# Output of a DFT surrogate for materials that may not exist (not first-principles results)

When the (0001) surface of NbB3O6 (R-3m) (from the bulk band edges) is calculated with ML-r²SCAN, the ionization potential is 5.6 eV.
When a (101) slab of orthorhombic TmSeO₃F (Pnma) (from the bulk band edges) is calculated with ML-r²SCAN (remark: 4f levels left out), the ionization potential is 7.6 eV.
We ran ML-HSE06 on a (111̄) slab of monoclinic LiSmS₂ (P2₁/c) (from the bulk band edges) (remark: 4f levels left out) and found that its ionization potential is 5.7 eV.
When a (101) slab of orthorhombic CuYTe₂ (Pnma) (from the bulk band edges) is calculated with ML-r²SCAN, the ionization potential is 5.0 eV.
We ran ML-HSE06 on a (110) slab of tetragonal SnZn₂GeSb₄ (I4̄) (from the bulk band edges) and found that its ionization potential is 4.8 eV.
We ran ML-r²SCAN on a (010) slab of triclinic Cu₈Ca₃Sb₆P₆O₃₆ (P1̄) (from the bulk band edges) and found that its ionization potential is 5.6 eV.
When the (11-20) surface of Eu4OCl6 (P63mc) (from the bulk band edges) is calculated with ML-HSE06, the ionization potential is 4.4 eV.
When the (001) surface of BiGeS4 (P21212) (from the bulk band edges) is calculated with ML-r2SCAN+rVV10, the ionization potential is 6.0 eV.
When the (11-20) surface of Ba3Sr3Cr4S12 (R-3c) (from the bulk band edges) is calculated with ML-r²SCAN, the ionization potential is 3.5 eV.
We ran ML-HSE06 on a (100) slab of cubic CoSbTe (P2₁3) (from the bulk band edges) and found that its ionization potential is 5.1 eV.
When the (011) surface of ScVO4 (C2221) (from the bulk band edges) is calculated with ML-HSE06, the ionization potential is 9.1 eV.
We ran ML-HSE06 on the (100) surface of SnAs2O7 (P-1) (from the bulk band edges) and found that its ionization potential is 10.4 eV.
We ran ML-HSE06 on the (0001) surface of LiSrIrF6 (P312) (from the bulk band edges) and found that its ionization potential is 6.2 eV.
We ran ML-r²SCAN on a (010) slab of monoclinic CuCsSe₂ (P2₁/c) (from the bulk band edges) and found that its ionization potential is 3.5 eV.
When a (001) slab of orthorhombic Y₂SiO₅ (Pnma) (from the bulk band edges) is calculated with ML-HSE06, the ionization potential is 6.8 eV.
When a (101̄) slab of triclinic BiCuK₄Cs₄Sb₂ (P1̄) (from the bulk band edges) is calculated with ML-HSE06, the ionization potential is 2.0 eV.
When a (001) slab of monoclinic Mn₂RuP₁₂ (C2/c) (from the bulk band edges) is calculated with ML-r²SCAN, the ionization potential is 5.1 eV.
We ran ML-r2SCAN+rVV10 on a (001) slab of orthorhombic P₂S₅ (Pmmn) (from the bulk band edges) and found that its ionization potential is 6.2 eV.
We ran ML-HSE06 on a (100) slab of orthorhombic KClO₃ (Pnma) (from the bulk band edges) and found that its ionization potential is 7.7 eV.
We ran ML-HSE06 on a (102) slab of tetragonal Zn₃Hg₂Te₅ (I4̄2d) (from the bulk band edges) and found that its ionization potential is 5.4 eV.
When a (101̄1) slab of trigonal Sn₃CaF₁₂ (P3) (from the bulk band edges) is calculated with ML-HSE06, the ionization potential is 8.4 eV.
We ran ML-HSE06 on a (101̄1) slab of rhombohedral GaLaO₃ (R3̄c) (from the bulk band edges) and found that its ionization potential is 6.4 eV.
We ran ML-r²SCAN on a (001) slab of orthorhombic WK₂O₄ (Pnma) (from the bulk band edges) and found that its ionization potential is 6.4 eV.
When a (201̄) slab of monoclinic PbCuSr₃O₆ (C2/c) (from the bulk band edges) is calculated with ML-HSE06, the ionization potential is 5.0 eV.